Approximate values from a learned model for real and hypothetical materials (not calculations):

ML-r2SCAN+rVV10 run on Rb2AgPaSe4 (P2_1) finished: hole mass = 1.28 m_e
ML-r2SCAN+rVV10 run on C4H8Br4O2Sn (Pbcn) finished: hole mass = 3.9 m_e
ML-r2SCAN+rVV10 run on ZnIn2Te2S2 (P1) finished: hole mass = 0.52 m_e
ML-r2SCAN run on Al16Zn4Te3As16Se (R3m) finished: hole mass = 0.64 m_e
ML-r2SCAN+U run on Ni2PdTeO6 (P-1) finished: hole mass = 4.5 m_e
ML-r2SCAN+rVV10 run on C6H16Cl4N2Pb (P-1) finished: hole mass = 0.98 m_e
ML-r2SCAN+U run on CsCuNi3IrO7 (Pnma) finished: hole mass = 4.1 m_e
ML-r2SCAN+rVV10 run on NaPrTe2 (I41/amd) finished: hole mass = 0.63 m_e
ML-r2SCAN+U run on Tl4TiSnO6 (P-1) finished: hole mass = 1.28 m_e
ML-r2SCAN run on Li2GeSnS4 (Pmn2_1) finished: hole mass = 0.82 m_e
ML-HSE06 with spin-orbit coupling where it matters, averaged at 300 K, over all directions run on Si3As2S3 (Fm-3m), carriers: holes finished: mean hole mass in HSE06 = 0.89 mₑ
ML-r2SCAN+rVV10 run on BaNb2S6 (C2/m) finished: hole mass = 0.93 m_e